Surrogate-model predictions

At the ML-r2SCAN+rVV10 level, a D03 LaMg3(100)/C15 YRh2(100) junction shows an ideal work of separation of 3.33 J/m2.
According to ML-r2SCAN+rVV10, a hexagonal Dy(10-10)/α-Li3N(10-10) junction (remark: this method failed a lab check: work of separation) has an ideal work of separation of 1.49 J/m2.
According to ML-r2SCAN+rVV10, an orthorhombic SrBi2Ta2O9(100)/cubic RuGe(100) junction has an ideal work of separation of 1.38 J/m2.
According to ML-r2SCAN+rVV10, an antifluorite Ir2P(111)/cubic K2Se(111) junction (remark: this method failed a lab check: work of separation) has an ideal work of separation of 0.6 J/m2.
According to ML-r2SCAN+rVV10, a tetragonal PbClF(001)/tetragonal ZrO2(001) junction has an ideal work of separation of 0.31 J/m2.
At the ML-r2SCAN+rVV10 level, a tetragonal Fe2B(001)/AlB2-type ThNi2(0001) junction shows an ideal work of separation of 5.35 J/m2.
According to ML-r2SCAN+rVV10, an α-Pt2Si(100)/rocksaline MgMoN2(10-12) junction (remark: this method failed a lab check: work of separation) has an ideal work of separation of 2.15 J/m2.
At the ML-r2SCAN+rVV10 level, a tetragonal WSi2(110)/Cu3Au-type PaIr3(110) junction shows an ideal work of separation of 5.09 J/m2.
According to ML-r2SCAN+rVV10, a monoclinic LaTaO4(001)/cubic ZnS(110) junction has an ideal work of separation of 0.86 J/m2.
At the ML-r2SCAN+rVV10 level, a fcc Au(100)/bcc Na(111) junction shows an ideal work of separation of 1.78 J/m2.
According to ML-r2SCAN+rVV10, a cubic ZrN(100)/hexagonal GaN(10-10) junction (remark: this method failed a lab check: work of separation) has an ideal work of separation of 2.11 J/m2.
At the ML-r2SCAN+rVV10 level, a trigonal Sc2C(0001)/body-centered tetragonal In(001) junction shows an ideal work of separation of 2.3 J/m2.
At the ML-r2SCAN+rVV10 level, a tetragonal FePt(101)/paraelectric BaAl2O4(10-10) junction (remark: this method failed a lab check: work of separation) shows an ideal work of separation of 1.33 J/m2.
According to ML-r2SCAN+rVV10, a tetragonal TiAl(101)/cubic BeSe(111)A junction (remark: this method failed a lab check: work of separation) has an ideal work of separation of 1.42 J/m2.
At the ML-r2SCAN+rVV10 level, a bcc Cs(110)/perovskite YScO3(100) junction (remark: this method failed a lab check: work of separation) shows an ideal work of separation of 0.51 J/m2.
At the ML-r2SCAN+rVV10 level, a cubic Ca(111)/zircon-type HfSiO4(100) junction (remark: this method failed a lab check: work of separation) shows an ideal work of separation of 1.41 J/m2.
At the ML-r2SCAN+rVV10 level, a hexagonal NiAs(10-11)/half-Heusler ZrCoBi(100) junction (remark: this method failed a lab check: work of separation) shows an ideal work of separation of 2.41 J/m2.
At the ML-r2SCAN+rVV10 level, a hexagonal Zn(0001)/hexagonal Nb3Se4(10-10) junction shows an ideal work of separation of 1.22 J/m2.
At the ML-r2SCAN+rVV10 level, a hexagonal NiAs(10-11)/antifluorite Rh2P(111) junction shows an ideal work of separation of 2.64 J/m2.
According to ML-r2SCAN+rVV10, a tetragonal Cr5B3(112)/orthorhombic Pt3Ge2(001) junction has an ideal work of separation of 3.61 J/m2.
At the ML-r2SCAN+rVV10 level, a hexagonal NbSe2(0001)/hexagonal Ti(0001) junction shows an ideal work of separation of 3.08 J/m2.
At the ML-r2SCAN+rVV10 level, the LaInO3(001)/Pb(001) interface (remark: this method failed a lab check: a work of adhesion's change between two substrates) shows an ideal work of separation of 0.6 J/m2.
At the ML-r2SCAN+rVV10 level, a tetragonal Ta2Se(001)/triclinic HfZrO4(110) [baddeleyite (110)] junction (remark: this method failed a lab check: work of separation) shows an ideal work of separation of 0.48 J/m2.
According to ML-r2SCAN+rVV10, a hexagonal NbAu2(11-20)/Cu3Au-type PaIr3(100) junction has an ideal work of separation of 4.26 J/m2.
At the ML-r2SCAN+rVV10 level, a cubic PrB6(111)/orthorhombic CaTi2O4(010) junction shows an ideal work of separation of 1.78 J/m2.
At the ML-r2SCAN+rVV10 level, a tetragonal Hf2Si(001)/cubic YZn(100) junction shows an ideal work of separation of 3.19 J/m2.
At the ML-r2SCAN+rVV10 level, an orthorhombic Ag3Sn(001)/TiSi2(111) (Fddd) junction shows an ideal work of separation of 1.53 J/m2.
At the ML-r2SCAN+rVV10 level, CuZn(110) on TiSi2(010) (C54 structure) (remark: this method has passed no lab check, and failed one on pairs that react) shows an ideal work of separation of 2.63 J/m2.
At the ML-r2SCAN+rVV10 level, Ca(111) on RuO2(110) (rutile structure) (remark: this method has passed no lab check, and failed one on pairs that react) shows an ideal work of separation of 4 J/m2.
According to ML-r2SCAN+rVV10, a hexagonal Cr2AlC(0001)/cubic SrTl(111) junction has an ideal work of separation of 2.39 J/m2.
According to ML-r2SCAN+rVV10, P63/mmc Zr(10-11) on Im-3m Na(100) has an ideal work of separation of 1.11 J/m2.
According to ML-r2SCAN+rVV10, P6/mmm LaZn5(11-21) on Fm-3m TaN(100) has an ideal work of separation of 1.82 J/m2.